Machine-learning estimates, not calculations

Compound, Functional, Remark, Work of separation (WoS) [J m-2]
P21/c MoO2(010) on Fm-3m ScSb(100), surrogate r2SCAN+rVV10, -, 1.22
cubic MgAu(111)/TiSi2(001) (Fddd) junction, surrogate r2SCAN+rVV10, -, 2.35
cubic Co(100)/orthorhombic Pd7Se4(010) junction, surrogate r2SCAN+rVV10, -, 2.83
Fm-3m Ag(111) on P-3m1 CaI2(0001), surrogate r2SCAN+rVV10, this method failed a lab check: work of separation, 0.32
cubic ScSe(100)/cubic Au(100) junction, surrogate r2SCAN+rVV10, -, 1.85
TaN(10-10) (P-6m2)/tetragonal CuAlTe2(001) junction, surrogate r2SCAN+rVV10, this method failed a lab check: work of separation, 0.38
trigonal CaZn2As2(0001)/monoclinic ScTaO4(010) junction, surrogate r2SCAN+rVV10, -, 0.66
orthorhombic Na2PtO2(001)/tetragonal BaTe3(100) junction, surrogate r2SCAN+rVV10, -, 0.37
orthorhombic Cs2P3(001)/trigonal TiS2(0001) junction, surrogate r2SCAN+rVV10, -, 0.4
trigonal CaZn2As2(0001)/cubic HfO2(110) junction, surrogate r2SCAN+rVV10, -, 1.24
tetragonal TiH2(101)/tetragonal GeO2(101) junction, surrogate r2SCAN+rVV10, this method failed a lab check: work of separation, 2.5
Pm-3m NdHg(100) on P4/mbm Nb3Si2(111), surrogate r2SCAN+rVV10, -, 2.93
Pm-3m SmRh(100) on Fm-3m BaSe(100), surrogate r2SCAN+rVV10, this method failed a lab check: work of separation, 1.21
hexagonal Pt2Si3(10-10)/cubic GaAs(100) junction, surrogate r2SCAN+rVV10, this method failed a lab check: work of separation, 1.58
cubic Cr3Si(111)/cubic BaS(100) junction, surrogate r2SCAN+rVV10, this method failed a lab check: work of separation, 1.37
hexagonal CaAgP(10-10)/trigonal Se(10-10) junction, surrogate r2SCAN+rVV10, -, 1.01
Cmcm TaB(010) on Cc Ga2Se3(010), surrogate r2SCAN+rVV10, this method failed a lab check: work of separation, 2.76
trigonal Ba5Ta4O15(0001)/rhombohedral CaSnF6(11-20) junction, surrogate r2SCAN+rVV10, -, 0.52
cubic LaMg(110)/hexagonal PdTe(10-11) junction, surrogate r2SCAN+rVV10, -, 2.34
tetragonal ZnF2(110)/cubic RbCl(110) junction, surrogate r2SCAN+rVV10, -, 0.59
cubic YAg(111)/cubic Al(111) junction, surrogate r2SCAN+rVV10, -, 2.19
Amm2 KNbO3(010) on R-3c AlF3(10-14), surrogate r2SCAN+rVV10, -, 1.43
cubic TiRu(100)/rhombohedral Ti8C5(01-12) junction, surrogate r2SCAN+rVV10, -, 5.66
hexagonal Ho(0001)/tetragonal MnPt(101) junction, surrogate r2SCAN+rVV10, -, 3.4